Task: estimate the ML-r2SCAN result for Ag7Br7Cl2O2Y2 [I4/mmm].
Answer: high-frequency dielectric constant ε∞ 4.6